Estimates, from a fitted model

For each compound: ML-estimated band gap [electron volts]; ML-estimated formation enthalpy [eV per atom]; ML-estimated linear thermal expansion coefficient [10⁻⁶/K]; ML-estimated thermal conductivity [W/(m K)]
Ba3As4S9: 2.5 -1.09 17 0.95
LaCr0.05Bi0.95Fe2O6: 2.0 -2.18 10 2.80
Eu2Si2ZnS6O (P-421m): 2.6 -1.74 10 1.43
gallium tantalum iridium oxide GaTaIrO6: 1.4 -2.07 5.0 6.0
CsCdCO3Cl: 4.7 -1.73 18 1.26
CdBiBr0.03Cl0.97O2 (#139): 3.0 -1.32 14 1.26
gallium tin oxide Ga4SnO7: 4.0 -2.08 5.0 3.78
thallium holmium selenide TlHoSe2 (#166): 1.5 -1.51 15 1.13
ZnTl1.6K0.4GeTe4: 0.8 -0.38 18 0.484
yttrium tin sulfide Y2SnS5: 1.5 -1.67 13 1.50
CoGeS: 0.40 -0.41 10 9.3
Na4Li5Tb3O9: 5.4 -2.62 17 2.51
yttrium telluride Y2Te3 (#206): 1.3 -1.63 12 2.09
Na5TiInSn3Se12: 1.7 -0.86 17 0.58
Ba2(BO3)Cl: 5.3 -3.07 15 2.01
Ga0.6Sm0.4B3O6: 6.2 -2.77 8 4.23
ordered Al0.5In0.5CuSe2: 1.6 -0.65 9 2.64
sodium cesium telluride Na1.25Cs0.75Te: 2.7 -1.15 32 0.93
potassium cesium fluoride K0.1Cs0.9F: 9.6 -2.87 34 0.62
Sc2H2PCl: 1.6 -1.32 15 5.1
sodium indium oxide Na8In2O7 (#14): 3.0 -1.66 21 3.87
Ba3GeSe5: 2.1 -1.69 15 0.77
TiSe1.92O0.08: 0.04 -1.27 17 3.16
Zn2SO: 3.0 -1.39 6.7 9.4